Machine-learning estimates, not calculations

Compound	Space group	Case	Theory	Remark	Result
SiC	F-43m	Co migration by the vacancy mechanism, 3C, on C's site, paired with a vacancy of C, charge +2	ML-HSE06	-	migration barrier 5.35 eV
alpha-quartz silicon(IV) oxide	P3221, no. 154	defect pair of O-site S and the Fe interstitial	estimated HSE06	shallow levels aren't counted	(2+/+) double donor level above the valence band 1.7 eV
monoclinic HfO2	P21/c	K on Hf's site next to a vacancy of Hf	estimated HSE06	-	E_b (Fermi level at the host's own trapped hole's level, energy cost of separating the pair) 0.99 eV